A fitted model's guesses for known or invented materials:

- BaSn2SSe2 (space group I-4): ML-r²SCAN+rVV10 G 11.5 GPa
- orthorhombic Sr2LaTi3O9 (space group Cmmm, orthorhombic), pair of Sr_La and La_Sr antisite defects, charge: 0: ML-r²SCAN+U energy required to interchange two atoms on nearby lattice sites -0.03 eV